Estimates from a network trained on simulations for real and hypothetical materials.

We ran ML-r²SCAN on amorphous 51.2Ta2O5–37.4TiO2–11.4Nb2O5 (mol%) (remark: a learned potential made the glass) and found that its static dielectric constant is 22. We ran ML-r2SCAN+rVV10 on amorphous 90ZrO2-10HfO2 (mol%) (remark: a learned potential made the glass) and found that its Young's modulus is 142 GPa.